{"compound": "hexagonal copper indium oxide", "space_group": "P6₃/mmc", "system": "nitrogen replacing oxygen", "method": "ML-hybrid DFT (HSE06)", "remark": "further charges may be stable", "transition level above valence band (+1/0) [eV]": 0.01}